C2/c BeP2(11-1) on P42/nmc HfO2(101)
functional: ML-r2SCAN+rVV10 with HSE06 band edges
valence offset (film less substrate): 3.79 eV

Ag alloyed with Li (T = 800 K)
functional: ML-r²SCAN
free energy of segregation to grain boundaries: -0.09 eV